Machine-learning estimates, not calculations

## Cmcm Nb2B3(111) on Fd-3m LiGa(111)
ML-r²SCAN+rVV10 results
interface separation energy: 2.1 J/m²